A fitted model's guesses (not first-principles results).

[ML-HSE] NaAl(SO4)F (C2/c, #15), (110) face, from the bulk band edges: VBM depth below vacuum = 8.7 eV